Ni3Sr4O9 (space group P321) / ML-r²SCAN+U / energy of the lowest non-ferromagnetic order relative to the ferromagnetic state: -2 meV per magnetic atom
Zn2SiS3 (space group Imm2) / ML-r²SCAN / elastic constant C12: 24 GPa